The following values are all machine-learning estimates of the named functional's results, rather than calculations or measurements. Some random noise has been added.

For the Ta(110)/ZrN(001) (rock salt structure) boundary decorated with 8.6 zirconium atoms per square nanometre (remark: this method has passed no lab check, and failed one on pairs that react), the ML-predicted r²SCAN+rVV10 work of adhesion (energy per area to part the interface into relaxed surfaces, leaving the impurity where the energy is lower) is 3.3 J m⁻².
For reference, the ML-predicted r²SCAN segregation energy per atom (most stable interface position minus a position inside the semiconductor) for the Cl_i defect at the interface between Mo3Ge (A15) and Si(110) (remark: an idealized interface) is -0.8 eV.
The entry for an interstitial ruthenium atom added to a vacancy decorated with three C on adjacent substitutional sites in Ge records the ML-predicted HSE interstitial detachment energy (cost of moving the added interstitial far from the cluster, all species neutral) as about 3.9 eV.
The binding energy of the complex (isolated defects minus complex) for neutral defects for interstitial Hf next to interstitial Mo in zinc-blende AlAs (F-43m), according to ML-predicted HSE, is 1.27 eV.
The ML-predicted r²SCAN prediction for the relaxed separation work of a layer of In(101) on a substrate of B-ended VB2(0001) (aluminium diboride structure) with an amount of oxygen equivalent to 1 ML sandwiched between them (remark: not checked against measurements) is 0.71 J m⁻².
[ML-predicted HSE] The E_b (positive = bound) for neutral defects for the Sc_i–C_Te complex in ZnTe is 3.0 eV.
Here the complex binding energy (neutral pair from neutral constituents, positive = bound) for the complex formed by interstitial hafnium and interstitial tungsten in diamond-cubic germanium (Fd-3m) is given by ML-predicted HSE as about 1.91 eV.
